Calculated results with some random noise added

With approximate HSE06, we obtain for the Ca_Al-Hf_Al complex in wurtzite AlN (space group P63mc) (remark: at or just beyond a band edge in HSE06) a (-1/-2) level measured from the valence band maximum of 6.04 eV.

Calculations on a nearest-neighbor pair of a V_O vacancy and substitutional Al on the Zr sublattice in monoclinic ZrO2 (space group P21/c) with approximate HSE06 yield a complex binding energy for total charge -1 of -0.06 eV.

Calculations on substitutional Y on the Al sublattice beside Y in place of one Al atom in sapphire (Al2O3) with approximate HSE06 yield a +2/+1 thermodynamic level (from VBM) of 0.12 eV.

With approximate HSE06, we obtain for N on the O site in cassiterite (SnO2) an energy of the 0/-1 transition above the valence band top of 2.22 eV.

With approximate HSE06, we obtain for potassium substituting for tin next to an extra, interstitial hydrogen atom in alpha-SnO a binding energy evaluated at the valence band's top of 0.42 eV.

Calculations on Ag at a site normally held by Zn in the first coordination shell of the Zn vacancy in wurtzite ZnO with approximate HSE06 yield a transition level above valence band (0/-1) of 0.99 eV.

With approximate HSE06, we obtain for one F atom in an interstitial position adjacent to a single Mg atom replacing Si in α-quartz SiO2 (remark: Mg_Si–F_i(0) can rearrange into a lower defect; Mg_Si–F_i(-1) can rearrange into a lower defect; Mg_Si–F_i can rearrange into a lower defect) a 0/-1 charge-state transition energy above the VBM of 1.69 eV.

With approximate HSE06, we obtain for the B_Ga substitutional defect adjacent to one Sc atom in place of a host Ga atom in wurtzite GaN (space group P63mc) a E(+1/0) − E_VBM of 0.19 eV.

Calculations on a single W atom replacing Hf paired with the O interstitial at nearest-neighbour distance in monoclinic HfO2 (space group P21/c) with approximate HSE06 (remark: the host may rearrange around W_Hf–O_i(-3); the host may rearrange around W_Hf–O_i(-4)) yield a -3/-4 thermodynamic level below the CBM of 0.04 eV.

Calculations on migration of interstitial He in LaAlO3 (space group R-3c) (rhombohedral, charge 0) with approximate r2SCAN yield a kinetic barrier to long-range diffusion (in all three dimensions) of 1.35 eV.

With approximate r2SCAN, we obtain for Cr_int^+1 in SiC (space group F-43m) (3C, unpaired electrons: 5) a migration enthalpy (in all three dimensions) of 3.19 eV.

With approximate r2SCAN, we obtain for diffusing Ge interstitials in the +2 charge state in Si2N2O (orthorhombic) a kinetic barrier to long-range diffusion (along [0 0 1]) of 0.62 eV.

With approximate HSE06, we obtain for a single Y atom replacing Hf in the first coordination shell of the Ga_Hf substitutional defect in HfZrO4 (space group Pc) (an ordered alloy) (remark: the host may rearrange around Ga_Hf–Y_Hf(+2); the host may rearrange around Ga_Hf–Y_Hf(+1)) a thermodynamic charge transition level (+2/+1) from the valence band of 0.83 eV.

With approximate r2SCAN, we obtain for interstitial Hf carrying total charge +4 in fluorite CaF2 (remark: 3 of the search's elastic bands or relaxations gave no result, which could hide a lower path; In r2SCAN a form with the displaced host atom further from the guest, or the host further rearranged, lies up to 0.7 eV below the lowest compact form; The r2SCAN search in 324 sites also met a path whose top is at only about 2.3 eV) a migration barrier (in all three dimensions) of 2.55 eV.

With approximate HSE06, we obtain for As replacing a Ga atom next to C in place of one As atom in zinc-blende GaAs (space group F-43m) a complex binding energy for total charge +1 of 0.64 eV.

With approximate HSE06, we obtain for the nearest-neighbour configuration of a single O vacancy and one Na atom in place of a host Mg atom in MgO (space group Fm-3m) a E_C − ε(0/-1) of 2.25 eV.

With approximate HSE06, we obtain for F on O's site next to a vacancy of Ga in monoclinic Ga2O3 (remark: the host may rearrange around v_Ga(-2); v_Ga can rearrange into a lower defect) a fixed-charge binding energy (q = -1) of 2.31 eV.

With approximate HSE06, we obtain for the first-neighbour pair formed by the Ga vacancy and the N-on-P substitution in zinc-blende GaP (remark: N_P–v_Ga can rearrange into a lower defect) a 0/-1 level relative to the VBM of 0.14 eV.

Calculations on a complex of a B atom occupying a N site and Mg in place of one B atom in h-BN (space group P63/mmc) with approximate HSE06 yield a binding energy (positive if they attract) (B_N(0) + Mg_B(0) → B_N–Mg_B(0)) of 3.32 eV.

With approximate r2SCAN, we obtain for Li_int(+1) in TiO2 (space group P42/mnm) (rutile) (remark: The lowest form's or the saddle's largest moves, in the smaller cell and then in HSE06, add up to over 0.8 Å, so HSE06's value is less sure) a migration enthalpy (along [0 0 1]) of 0.05 eV.

Calculations on the Se-on-Si substitution and the Se-on-Si substitution on neighbouring sites in silicon with approximate HSE06 yield a ε(+1/0) above the valence band maximum of 1.16 eV.

Calculations on a single O atom replacing C immediately neighbouring P on the C sublattice in diamond with approximate HSE06 yield an energy released by the reaction O_C(-1) + P_C(0) → O_C–P_C(-1) of 5.21 eV.

With approximate HSE06, we obtain for interstitial Fe atoms [+3] in quartz-type GeO2 (unpaired electrons: 5) a rate-limiting migration barrier (along [0 0 1]) of 0.45 eV.

With approximate HSE06, we obtain for N replacing a P atom beside substitutional Be on the In sublattice in zinc-blende InP (space group F-43m) a binding energy with the Fermi level at the conduction band's bottom of 0.13 eV.